# Estimates from a network trained on simulations for known or invented materials

Calculations on the (0001) facet of Sr4La2Ir2Pd3Rh in P6_3/mmc with ML-RPBE yield an adsorption energy of C by RPBE of 2.71 eV.
Calculations on non-crystalline Pb–Te–Se–S (25 at.% Pb, 28 at.% Te, 24 at.% Se and 23 at.% S) with ML-r2SCAN with HSE06's shift (remark: a learned potential made the glass; this method failed a lab check) yield a predicted Tauc gap of 0.92 eV.
With ML-r2SCAN+rVV10, we obtain for NaTl5Ag4Se10 (sodium thallium silver selenide) in Pc an energy of formation of -0.29 eV/atom.
Calculations on Pb2Er2Te4S in P21/c with ML-r2SCAN+rVV10 yield a mean lattice thermal conductivity with one isotope of each element at 300 K by the Boltzmann equation in r2SCAN of 0.70 W/(m K).
Calculations on ThAl4ZnFePt in Cmcm with ML-r²SCAN yield a shear modulus of 68 GPa.
With ML-r2SCAN+rVV10, we obtain for NaPt2Al intermetallic in P4/mmm a shear modulus of 53 GPa.
With ML-r2SCAN with HSE06 band edges, we obtain for a TaPd2 contact on Ge(110) (remark: this method failed a lab check) an electron barrier of 0.57 eV.
With ML-r²SCAN, we obtain for Y3Ni intermetallic in Pnma a predicted band gap of 0.00 eV.